Learned estimates of DFT results for known or invented materials (not first-principles results):

monoclinic Br24 Ge1 Mg10 Sn1 (C2/m) by ML-r2SCAN+rVV10 => longitudinal wave speed c_L 3.1 km/s
monoclinic Cu4 Mg8 Y1 (P2₁/m) by ML-DFT (r2SCAN) => longitudinal wave speed c_L 5.2 km/s
orthorhombic Ga1 Lu2 Pd1 (C222) by ML-DFT (r2SCAN) => longitudinal wave speed c_L 3.6 km/s
hexagonal Ge2 In3 Ir1 La3 (P6̄2m) by ML-DFT (r2SCAN) => longitudinal wave speed c_L 4.2 km/s
tetragonal Au3 Ba2 Ga4 In1 (P4̄m2) by ML-DFT (r2SCAN) => longitudinal wave speed c_L 3.3 km/s
orthorhombic Ca1 Cu1 Sc2 (Cmcm) by ML-DFT (r2SCAN) => longitudinal wave speed c_L 4.8 km/s
rhombohedral Bi6 Ge1 O12 Sr2 (R3̄) by ML-r2SCAN+U => longitudinal wave speed c_L 3.2 km/s
tetragonal Ge1 Ir2 Pd4 (P4/mmm) by ML-DFT (r2SCAN) => longitudinal wave speed c_L 4.7 km/s
orthorhombic Al2 Cu2 Ga1 Hf3 Ti1 (Cmm2) by ML-DFT (r2SCAN) => longitudinal wave speed c_L 5.0 km/s
monoclinic Cl1 Na2 O18 Sb3 Sr7 (C2/m) by ML-DFT (r2SCAN) => longitudinal wave speed c_L 5.7 km/s
orthorhombic Ag1 As5 S3 Th3 Tl1 (Cmmm) by ML-DFT (r2SCAN) => longitudinal wave speed c_L 4.0 km/s
MgTaV2Ge4 (P4mm) by ML-DFT (r2SCAN) => longitudinal wave speed c_L 5.4 km/s